Estimates, from a fitted model

Each compound, then its ML-estimated bandgap [eV]
K2PdBr2.95Cl1.05: 1.70
CdAgO: 1.20
Ag2Se0.8Te0.2: 0.25
K2PdI6: 1.11
Ga0.95Al0.05N: 3.43
Ga4GeS7: 3.22
CuBr0.92Cl0.08: 2.97
Mn0.48Zn0.52SiN2: 3.79
zinc metagermanate: 4.75
Al2SnPbS6: 2.05
Ba2Zn0.96Mg0.04MoO6: 2.81
CsGePS5: 3.08
NbFeSe5 (Cmcm): 0.53
KISe1.8S0.2O7: 3.71
Be0.7Xe0.3: 2.87
Bi3IO4: 2.30
Mg3Sb0.995Bi0.995Se0.0041O0.0059: 0.20
K2GeO3: 4.83
Sr0.8Ca1.2NaIO6: 3.45
DyInS3: 1.85
IH2C2S2N2Cl: 2.84
Sb2Se2.4S0.6: 1.20
Eu2HgSi2S6O: 2.30
platinum(II) bromide: 1.87